ML-DFT-r2SCAN predicts that YPtH6 (P6_3mc) has a Young's modulus (Y) of 69 GPa.
ML-DFT-r2SCAN predicts that La2AuN (Cmcm) has a Young's modulus (Y) of 75 GPa.
ML-DFT-r2SCAN predicts that Mo2CrFe (Fm-3m) has a Young's modulus (Y) of 255 GPa.
ML-r²SCAN+rVV10 gives Mg4Al6O13 (I-43m) a Young's modulus (Y) of 125 GPa.